Estimates, from a fitted model

Columns: ML-estimated fundamental gap [electron-volts]; ML-estimated average atomic volume [Å^3]; ML-estimated ε_∞; ML-estimated isotropic shear modulus [gigapascals]; ML-estimated coefficient of linear thermal expansion [ppm/°C]
CsTeI3 | 1.40, 45.7, 6.2, 5.9, 38.8
lanthanum bismuth oxide (La3BiO6) | 3.20, 17.41, 4.56, 41.7, 12.9
Hf2ON2 | 2.90, 12.50, 6.2, 96, 5.1
Rb2SbCuSe4 | 1.38, 31.2, 5.6, 9.5, 26.0
Eu2Si2NiTe6O | 0.86, 27.9, 9.9, 17.1, 14.3
PbCs2IBr5 | 2.06, 38.7, 3.99, 6.0, 40.6
In4Ce3H3O12 | 3.01, 12.45, 3.95, 49.6, 9.8
PtSb2O3F2 | 2.21, 15.47, 4.55, 21.3, 14.7